Compound  Method  Remark  Work of separation [J/m²]
iron platinum (001) deposited on thorium dioxide (111), coincidence cell 2  ML-r2SCAN+rVV10  this method failed a lab check  1.42
lanthanum borate (101) deposited on magnesium sulfide (100)  ML-r2SCAN+rVV10  this method failed a lab check  0.77